Approximate values: calculated results with some random noise added.

Method: approximate r2SCAN; property: migration barrier (in all three dimensions); structure: migration of the Sn_Zn–Va_Zn pair in zinc blende ZnS (F-43m, No. 216, q = 0); value: about 1.53 eV.
The approximate r2SCAN with HSE06 band edges functional places the hole barrier for LaSi on a ZnS(110) substrate (remark: this method failed a lab check: a barrier's change between two contacts on one III–V crystal; this method failed a lab check: a barrier's change between two nitrides or other such compounds on Si or Ge) at about 2.21 eV.
The approximate r2SCAN+rVV10 with HSE06 band edges prediction for the electron barrier of Bi2Al4O9(010) with a NdHg(100) overlayer (remark: this method failed a lab check: a barrier's change between two metals on one substrate; 4f levels left out) is about 0.08 eV.
With exchange and correlation described by approximate r2SCAN, the segregation energy (from the interior of In0.5Al0.5P) for interstitial F at the In0.5Al0.5P/In0.5Ga0.5P(001) interface (1.55×10¹⁴ per cm²) is -0.03 eV.
Approximate HSE06 + SOC | GaSb/InxGa1−xSb (x = 0.4375), coherently strained to (001)-oriented Al0.5Ga0.5Sb | electron barrier from the first layer into the second | about -0.08 eV
Approximate r2SCAN | As in place of N at the interface of Al0.25Ga0.75N on GaN(0001) (0.71×10¹⁴ per cm²) | shift of the band offsets (Al0.25Ga0.75N less GaN) | about -0.1 eV
Evaluating the hole barrier from the lower sheet into the upper for a WSeS/PtSe2 van der Waals heterostructure (remark: this method failed a lab check: barrier for holes) with approximate r2SCAN+rVV10 with HSE06 band edges gives about 0.05 eV.
If you need the binding energy (positive if they attract) (Fermi level at the conduction band's bottom) for the silicon-vacancy pair (Si_In–Va_P) in cubic indium monophosphide (F-43m, No. 216), approximate HSE06 gives 0.32 eV.
The approximate r2SCAN migration barrier (along [0 0 1]) for interstitial magnesium (Mg_i) diffusion in rutile tin(IV) oxide (P42/mnm, No. 136, q = +2) is 0.62 eV.
Density functional theory with approximate HSE06 puts the binding energy (positive if they attract) (between neutral defects) for the germanium-strontium pair (Ge_Zr–Sr_Zr) in m-zirconium(IV) oxide (remark: the host may rearrange around Ge_Zr–Sr_Zr(0); the host may rearrange around Sr_Zr(0)) at about 1.5 eV.
This section concerns the antimony dopant replacing germanium at site 3 of atomic plane 4 (coordinated by 2 Ge and 2 Si) at the interface between Si0.5Ge0.5 and amorphous Ti0.50(Si,Ge)0.50, sample 10, whose shift of the electron barrier in approximate r2SCAN (VASP, relaxed, spin orbit: False) is -0.54 eV.
